Predictions of a model fitted to DFT for known or invented materials (not calculations)

amorphous silver-aluminum-phosphorus-sulfur (24 at.% Ag, 15 at.% Al, 5 at.% P and 56 at.% S) by ML-r²SCAN+rVV10 (remark: a learned potential made the glass) → Young's modulus 39.9 GPa
LaRh2 on AlGaSb2(110) by ML-r²SCAN with HSE06 band edges (remark: this method failed a lab check) → electron barrier 0.38 eV
Ca2 H8 O8 Sn1 (P2_1/c) by ML-HSE06 → estimated band gap 5.79 eV
Al3Si4Sb3 (Imm2) by ML-r²SCAN+rVV10 → formation energy -0.04 eV per atom
1L-PdS2 in contact with magnesium(0001) by ML-r²SCAN+rVV10 → unrelaxed work of separation 2.98 J/m²
Lu3TiMo2N6 (Pnma), (010) surface by ML-r²SCAN+rVV10 → surface energy 2.22 J/m²
B2 Cu2 Ge1 S9 Sr2(102) (I4/mcm) by ML-r2SCAN → ionization potential 5.26 eV
Ga1 La15 Pu1 Si18 (Cmm2) by ML-r2SCAN → estimated band gap 0.00 eV
a-Ga31.7Ta7.8Ti1.6O35.9N23 by ML-r2SCAN (remark: a learned potential made the glass) → formation energy -1.77 eV/atom
C2 F6 N4 Th1 Y8 (Cm) by ML-r2SCAN → formation energy -2.59 eV per atom
Ba2OBr2 (Ibam) by ML-evGW0 → estimated band gap 5.69 eV
hexagonal cadmium sulfide (10-10) deposited on tetragonal AlGaAs2(100) [zincblende (110)] by ML-r²SCAN+rVV10 with HSE06 band edges → valence offset (film less substrate) -1.19 eV
Fe2 Li6 O7 (P-1) by ML-HSE06 → electronic permittivity 4.62
K0.5Na0.5SbO3/Ba0.5Sr0.5TiO3 heterojunction, coherently strained to (001)-oriented KNbO3 by an ML model of a dielectric-dependent hybrid with spin–orbit coupling (remark: this method failed a lab check) → electron barrier from the first layer into the second 2.04 eV
Ni1 P1 Ti1 (F-43m) by ML-PBEsol → bulk modulus 187 GPa
a-Al21.1Si6.1P6.1K5O61.7 by ML-r2SCAN (remark: a learned potential made the glass) → static dielectric constant 5.98
I4/mmm MoSi2(001) on Pnma SrCaSi(001) by ML-r²SCAN+rVV10 with HSE06 band edges (remark: this method failed a lab check) → electron barrier 0.54 eV
vanadium(110) deposited on magnesium fluoride (100) by ML-r²SCAN+rVV10 with HSE06 band edges → electron barrier 2.62 eV
Mn2 Pd8 Si1 (Immm) by ML-r2SCAN → estimated band gap 0.00 eV
NH4Gd(HPO3)2 (P63mc) by ML-r²SCAN+rVV10 → formation energy -1.74 eV per atom
La1 Os1 Pd5 Sn3 (Fmmm) by ML-r²SCAN, from the Fermi surface → mean plasma frequency 3.06 eV
Cs3 I1 O3 Te1 (P3) by ML-r2SCAN → hole mass 10.3 m_e
Po1 S1 (P4_2/m) by ML-r²SCAN+rVV10 → bulk modulus 33.1 GPa
As1 O4 Rb3 (Pnma) by ML-r2SCAN → electronic permittivity 2.54
AgAlSnS4 (C2/m) by ML-r²SCAN+rVV10 (remark: without LO-TO splitting) → highest zone-center phonon frequency 416 cm⁻¹
amorphous As47Sr34Ta19 oxide by an ML model of a learned potential → density 4.84 g/cm³
zinc-blende boron nitride (110) deposited on rhombohedral alumina(01-12) by ML-r²SCAN+rVV10 with HSE06 band edges → valence offset (film less substrate) 2.16 eV
amorphous P49S39Te12 by an ML model of a learned potential → density 3.07 g/cm³
a-B17.8La15Zr12.7O14.2N40.3 by ML-r²SCAN+rVV10 (remark: a learned potential made the glass) → formation energy -1.97 eV/atom
Al0.3125Ga0.6875As/In0.1875Ga0.8125As heterojunction, coherently strained to (110)-oriented GaAs by ML-HSE06 with spin–orbit coupling (remark: this method failed a lab check) → electron barrier from the first layer into the second -0.40 eV
Al0.59Mg0.25P0.16Ox glass by ML-r²SCAN+rVV10 (remark: a learned potential made the glass) → formation energy -3.05 eV/atom
Ba1 Ni1 O3(001) (Pnma) by ML-r2SCAN → surface energy 0.65 J/m²